{"formula": "TlSc₃Y₄O₁₂", "sg": "No. 13", "xc": "ML-hybrid DFT (HSE06)", "estimated band gap [eV]": 4.25}
{"formula": "Zr₂Ga/AlGaAs₂(001) contact", "xc": "ML-DFT (r2SCAN)", "interface energy [J/m²]": -0.06}
{"formula": "glassy indium-germanium-selenium (13 at.% In, 49 at.% Ge and 38 at.% Se)", "xc": "ML-DFT (r2SCAN)", "remark": "a learned potential made the glass", "static dielectric constant": 24.8}
{"formula": "Co₄ZrHfSi₂", "sg": "No. 131", "xc": "ML-DFT (r2SCAN)", "formation energy [eV per atom]": -0.52}